Neural-network predictions for known or invented materials

[ML-r2SCAN+rVV10] LiErBr4 (P2/c), (110) surface, from the bulk band edges (remark: 4f levels left out): ionization potential = 7.83 eV
[ML-DFT-r2SCAN] face-centered cubic Rh, Ti as a dilute alloying solute: heat of solution from its element = -2.68 eV
[ML-DFT-PBEsol] TiAuSb (F-43m), (100) surface: work function = 4.32 eV
[ML-DFT-r2SCAN] Ru(La) alloy at 900 K: free energy of segregation to grain boundaries = -1.58 eV
[ML-DFT-r2SCAN] amorphous Ti56Si33Y11 oxide (remark: a learned potential made the glass): estimated gap with tail states = 3.05 eV
[ML-DFT-r2SCAN] amorphous Al–Si–O–N (21.2 at.% Al, 16.7 at.% Si, 55.9 at.% O and 6.2 at.% N) (remark: a learned potential made the glass): static dielectric constant = 6.74
[ML-HSE06 + SOC] GaSb/InP₀.₃₇₅As₀.₆₂₅ heterojunction grown on In₀.₁₂₅Al₀.₈₇₅Sb(001) (remark: this method failed a lab check): hole barrier from the first layer into the second = 0.58 eV
[ML-DFT-r2SCAN] IrCu₃InMg₃Sr₂ (Fm3̄m): formation energy = -0.16 eV/atom
[ML-r2SCAN+rVV10 with HSE06 band edges] R3c BiAlO3(11-20) on C2/c LuNbO4(110): valence offset (film less substrate) = 0.50 eV
[ML-r2SCAN+rVV10] amorphous Nb–Hf–Ti–Si–O (12.5 at.% Nb, 7.5 at.% Hf, 6.9 at.% Ti, 4.4 at.% Si and 68.8 at.% O) (remark: a learned potential made the glass): formation energy = -3.15 eV/atom
[ML-r2SCAN+rVV10] C₁₃H₁₀Ag₃Ge₂ClS₅ (P1̄): hole mass = 4.7 m_e
[ML-r2SCAN+rVV10 with HSE06 band edges] CuZn (110)/monolayer phosphorene (remark: this method failed a lab check): electron barrier = 0.46 eV
[ML-DFT-r2SCAN] Mn4Zn5Ga (P4/m): estimated band gap = 0.00 eV
[ML-r2SCAN+rVV10] amorphous AgSbSe (atomic ratio Ag:Sb:Se = 11:60:29) (remark: a learned potential made the glass): density = 6.17 g/cm³
[ML-DFT-r2SCAN] ZnIr₂Y₅(1 0 0) surface (I4/mcm): surface energy = 1.09 J/m2
[ML-HSE06 + SOC] InAs0.9375Sb0.0625/In0.0625Al0.8125Ga0.125As0.1875Sb0.8125 on AlAs0.25Sb0.75(001) (remark: this method failed a lab check): hole barrier from the first layer into the second = -0.12 eV